Approximate values: calculated results with some random noise added.

For reference, the approximate r²SCAN interface segregation energy with respect to a bulk-like site in Al0.25Ga0.75As for substitutional B on the Al or Ga site at the Al0.25Ga0.75As/GaAs(001) heterointerface (sheet concentration of 1.56×10¹⁴ atoms/cm²) is -0.04 eV.
Going by approximate HSE, the interface segregation energy with respect to a bulk-like site in Si0.75Ge0.25 for Pb substituting for Ge or Si at the Si0.75Ge0.25/Si(001) heterointerface (sheet concentration of 1.69×10¹⁴ atoms/cm²) (remark: the alloy is an ordered stand-in) should be 0.0 eV.
Approximate r²SCAN | In in place of Ge or Si at the interface of Ge on Si(111) (1.95×10¹⁴ per cm²) | segregation energy from bulk Si | about -0.4 eV
For Al in place of Ga or In at the interface of In0.5Ga0.5As on InP(001) (1.43×10¹⁴ per cm²), the approximate HSE interface segregation energy with respect to a bulk-like site in In0.5Ga0.5As is about -0.26 eV.
In this work, the interface segregation energy with respect to a bulk-like site in Si0.75Ge0.25 for Tl in place of Ge or Si at the interface of Si0.75Ge0.25 on Si(001) (0.84×10¹⁴ per cm²) (remark: the alloy is an ordered stand-in) at the approximate r²SCAN level is about 0.0 eV.
Our approximate HSE estimate of the interface segregation energy with respect to a bulk-like site in GaAs for substitutional Mg on the Al or Ga site at the AlAs/GaAs(001) heterointerface (sheet concentration of 1.56×10¹⁴ atoms/cm²) is about 0.1 eV.
In approximate r²SCAN, the interface segregation energy with respect to a bulk-like site in Si0.75Ge0.25 associated with Ga substituting for Ge or Si at the Si/Si0.75Ge0.25(001) interface (sheet concentration of 0.83×10¹⁴ atoms/cm²) (remark: the alloy is an ordered stand-in) is about 0.08 eV.
The value we adopt for the approximate r²SCAN interface segregation energy with respect to a bulk-like site in Si0.75Ge0.25 of Te substituting for Ge or Si at the Si/Si0.75Ge0.25(001) interface (sheet concentration of 0.83×10¹⁴ atoms/cm²) (remark: the alloy is an ordered stand-in) is about 0.00 eV.
Result for S substituting for Ge or Si at the Si0.5Ge0.5/Si(110) heterointerface (sheet concentration of 1.19×10¹⁴ atoms/cm²) (remark: the alloy is an ordered stand-in), approximate HSE level, interface segregation energy with respect to a bulk-like site in Si0.5Ge0.5: 0.1 eV.
If you need the segregation energy from bulk Si for Sn in place of Si at the interface of GaP on Si(001) (0.84×10¹⁴ per cm²), approximate r²SCAN gives -0.15 eV.
Q: What is the approximate r²SCAN interface segregation energy with respect to a bulk-like site in InP for substitutional Be on the Al or In site at the In0.5Al0.5As/InP(001) heterointerface (sheet concentration of 1.43×10¹⁴ atoms/cm²)? A: -0.1 eV.
In the case of Mg in place of Ga or In at the interface of In0.5Ga0.5P on GaAs(001) (1.56×10¹⁴ per cm²), the interface segregation energy with respect to a bulk-like site in In0.5Ga0.5P from approximate HSE is about -0.13 eV.
With approximate r²SCAN, the segregation energy from bulk Si for O_i at the Si/Si0.75Ge0.25(001) heterointerface (sheet concentration of 1.66×10¹⁴ atoms/cm²) (remark: the alloy is an ordered stand-in; a nearly equal site gives another shift) is 0.00 eV.
